Properties predicted by machine learning for materials that may not exist (not calculations):

Compound; Space group; Case; Theory; Electron work function [eV]
Bi5 Nb6 S4; P6̄2m; (0001) face; ML-r2SCAN; 4.35